Predictions of a model fitted to DFT for real and hypothetical materials (not first-principles results):

Pb(001) on LaAlO3(10−10) (rhombohedral perovskite structure) / ML-r²SCAN+rVV10 with HSE06 band edges / n-type barrier height 1.63 eV
V (110)/diamond-type C (111) / ML-r²SCAN+rVV10 with HSE06 band edges / n-type barrier height 3.98 eV
Ni (111)/SnO (001) / ML-r²SCAN+rVV10 with HSE06 band edges / n-type barrier height -0.21 eV
Ni (111)/Li₂CO₃ (001) / ML-r²SCAN+rVV10 with HSE06 band edges / n-type barrier height 4.10 eV
Sr (111)/CaZrO₃ (001) / ML-r²SCAN+rVV10 with HSE06 band edges / n-type barrier height 0.72 eV
Re (0001)/YAlO₃ (100) / ML-r²SCAN+rVV10 with HSE06 band edges / n-type barrier height 3.21 eV
Pd(001) on ZnTiO3(0001) (ilmenite structure) / ML-r²SCAN+rVV10 with HSE06 band edges / n-type barrier height 2.43 eV
Bi(0001) on Ta2O5(111) (B-type pentoxide structure) / ML-r²SCAN+rVV10 with HSE06 band edges / n-type barrier height 1.08 eV
Ru(0001) on C(111) (diamond structure) / ML-r²SCAN+rVV10 with HSE06 band edges / n-type barrier height 4.04 eV
Au(001) on WO3(−101) (monoclinic tungsten trioxide structure) / ML-r²SCAN+rVV10 with HSE06 band edges / n-type barrier height 0.12 eV
Pb (111)/Sc₂Si₂O₇ (110) / ML-r²SCAN+rVV10 with HSE06 band edges / n-type barrier height 1.74 eV
Au (111)/SrO (110) / ML-r²SCAN+rVV10 with HSE06 band edges / n-type barrier height 2.49 eV
Cu (001)/NaTaO₃ (010) / ML-r²SCAN+rVV10 with HSE06 band edges / n-type barrier height 0.40 eV
W(110) on Al2SiO5(101) (andalusite structure) / ML-r²SCAN+rVV10 with HSE06 band edges / n-type barrier height 2.69 eV
Fe(110) on LaPO4(001) (monazite structure) / ML-r²SCAN+rVV10 with HSE06 band edges / n-type barrier height 2.96 eV
TiAl (101)/SnO (001) / ML-r²SCAN+rVV10 with HSE06 band edges / n-type barrier height -0.25 eV
Pt (001)/NaTaO₃ (001) / ML-r²SCAN+rVV10 with HSE06 band edges / n-type barrier height 0.96 eV
Ag (111)/rutile-type GeO₂ (101) / ML-r²SCAN+rVV10 with HSE06 band edges / n-type barrier height 0.47 eV
Pt(111) on MgO(110) (rock salt structure) / ML-r²SCAN+rVV10 with HSE06 band edges / n-type barrier height 3.63 eV
Pd (001)/ZnF₂ (110) / ML-r²SCAN+rVV10 with HSE06 band edges / n-type barrier height 1.85 eV
Ti (0001)/α-silicon nitride-type Si₃N₄ (101̄0) / ML-r²SCAN+rVV10 with HSE06 band edges / n-type barrier height 3.22 eV
Ir (001)/Sb₂O₃ (100) / ML-r²SCAN+rVV10 with HSE06 band edges / n-type barrier height 1.70 eV
Tl (0001)/corundum-type Al₂O₃ (112̄0) / ML-r²SCAN+rVV10 with HSE06 band edges / n-type barrier height 2.53 eV
V (110)/GaN (101̄0) / ML-r²SCAN+rVV10 with HSE06 band edges / n-type barrier height 0.95 eV